Surrogate-model predictions

According to ML-predicted HSE06, Ti_i^+2 in SiC (3C) has a hopping barrier for long-range diffusion of 2.58 eV.